Properties predicted by machine learning (not first-principles results).

Formula & Method & Remark & Formation energy [eV/atom] \\
\hline
amorphous Mg30Si40Se30 & ML-r²SCAN+rVV10 & a learned potential made the glass & -0.65 \\
non-crystalline Ni–Co (97 at.% Ni and 3 at.% Co) & ML-DFT-r2SCAN & a learned potential made the glass & 0.11 \\
amorphous Si45Fe36Ti19 oxide & ML-r²SCAN+rVV10 & a learned potential made the glass & -2.77 \\
Ga–Si–S glass (13 at.% Ga, 16 at.% Si and 71 at.% S) & ML-r²SCAN+rVV10 & a learned potential made the glass & -0.49 \\
Si–As–Se glass (48 at.% Si, 22 at.% As and 30 at.% Se) & ML-r²SCAN+rVV10 & a learned potential made the glass & -0.10 \\
BaAlTaOx glass (Ba:Al:Ta = 45:33:22) & ML-r²SCAN+rVV10 & a learned potential made the glass & -3.24 \\
amorphous Zr59Hf22Al19 oxide & ML-r²SCAN+rVV10 & a learned potential made the glass & -3.60 \\
In–Ge–Te–S glass (16 at.% In, 12 at.% Ge, 66 at.% Te and 6 at.% S) & ML-r²SCAN+rVV10 & a learned potential made the glass & -0.11 \\
amorphous Cu70Ta30 & ML-DFT-r2SCAN & a learned potential made the glass & 0.15 \\
As–S glass (55 at.% As and 45 at.% S) & ML-r²SCAN+rVV10 & a learned potential made the glass & -0.01 \\
amorphous Al62Fe25La13 oxynitride with 42% N & ML-r²SCAN+rVV10 & a learned potential made the glass & -2.22 \\
Ge–Si–Te glass (23 at.% Ge, 31 at.% Si and 46 at.% Te) & ML-r²SCAN+rVV10 & a learned potential made the glass & 0.08 \\
Ge–Sb–Te–Se glass (55 at.% Ge, 5 at.% Sb, 22 at.% Te and 18 at.% Se) & ML-r²SCAN+rVV10 & a learned potential made the glass & 0.04 \\
non-crystalline Ni–Zr–La (83 at.% Ni, 15 at.% Zr and 2 at.% La) & ML-DFT-r2SCAN & a learned potential made the glass & -0.16 \\
LaZrSiYOx glass (La:Zr:Si:Y = 45:27:17:11) & ML-r²SCAN+rVV10 & a learned potential made the glass & -3.65 \\
AlBPTiOx glass (Al:B:P:Ti = 48:21:17:14) & ML-r²SCAN+rVV10 & a learned potential made the glass & -2.95 \\
amorphous Ta62Te22Y16 oxide & ML-r²SCAN+rVV10 & a learned potential made the glass & -2.77 \\
non-crystalline Ta–Si–B (75 at.% Ta, 7 at.% Si and 18 at.% B) & ML-DFT-r2SCAN & a learned potential made the glass & -0.14 \\
HfAlLaTaOx glass (Hf:Al:La:Ta = 47:25:17:11) & ML-r²SCAN+rVV10 & a learned potential made the glass & -3.56 \\
Al-Hf-O-N glass (cation ratio Al:Hf = 64:36, N/(N+O) = 0.16) & ML-r²SCAN+rVV10 & a learned potential made the glass & -3.07 \\
amorphous Ge11Te62Se27 & ML-r²SCAN+rVV10 & a learned potential made the glass & 0.04 \\
amorphous Ta81B7Nb12 & ML-DFT-r2SCAN & a learned potential made the glass & 0.11 \\
germanium silicon hafnium oxide glass (Ge0.42Si0.41Hf0.17O2) & ML-r²SCAN+rVV10 & a learned potential made the glass & -2.53 \\
amorphous Ca47Ti29Hf24 oxide & ML-r²SCAN+rVV10 & a learned potential made the glass & -3.45 \\